| compound | space group | method | result |
|---|---|---|---|
| Al2Sr9BAs3O9 | #194 | ML-r2SCAN | ion-clamped dielectric constant (r²SCAN) 4.6 |
| FrSmMnSe3 | Cmcm | ML-r2SCAN+rVV10 and HSE06 | high-frequency dielectric constant 5.0 |
| RbCdGeP2 | P-1 | ML-HSE06 | high-frequency dielectric constant 7.2 |
| Sb2Te2S | #160 | ML-HSE06 | high-frequency dielectric constant 25 |
| Ba4MnFeWSbO12 | P42mc | ML-HSE06 | high-frequency dielectric constant 4.5 |
| Na2S3 | Cm | ML-r2SCAN | ion-clamped dielectric constant (r²SCAN) 4.3 |
| Sc2Ti2O5S2 | I4/mmm | ML-r2SCANh | high-frequency dielectric constant 6.1 |
| PbSnF4 | I4/mcm | ML-r2SCAN | high-frequency dielectric constant 3.5 |
| BiBa4AsO | #107 | ML-HSE06, on the structure from r2SCAN | ion-clamped dielectric constant from the HSE06 hybrid functional 7.6 |
| Ba2(PO4)I | P21/c | ML-HSE06 | high-frequency dielectric constant 3.0 |
| AlKH4 | #88 | ML-r2SCAN | high-frequency dielectric constant 2.7 |
| SnBiO2Cl | #2 | ML-HSE06 | high-frequency dielectric constant 5.2 |
| MoZnBa2O6 | #166 | ML-r2SCAN | ion-clamped dielectric constant (r²SCAN) 4.9 |
| In3ScAc6Te3S12 | #119 | ML-HSE06 | high-frequency dielectric constant 6.8 |
| Ga3InCa4Sr2N8 | #2 | ML-r2SCAN | ion-clamped dielectric constant (r²SCAN) 5.7 |
| InMg2AgO4 | #121 | ML-HSE06 | high-frequency dielectric constant 3.6 |
| Tl15Am2S6I3Cl10 | #1 | ML-r2SCAN and r2SCAN+rVV10 | high-frequency dielectric constant 6.0 |
| NaAl4O5(OH)3 | Cm | ML-r2SCAN | high-frequency dielectric constant 2.8 |
| K3CaC4N23 | I212121 | ML-r2SCAN | ion-clamped dielectric constant (r²SCAN) 2.5 |
| GaHoO3 | #206 | ML-r2SCAN | high-frequency dielectric constant 3.9 |
| ScMgLiF6 | #150 | ML-r2SCAN | ion-clamped dielectric constant (r²SCAN) 2.2 |
| Tl2KAlF6 | R-3m | ML-HSE06 | high-frequency dielectric constant 2.6 |
| Ac2TeS2 | P-1 | ML-HSE06 | high-frequency dielectric constant 5.8 |
| ZnHg2S3 | Cmc21 | ML-HSE06 | high-frequency dielectric constant 6.7 |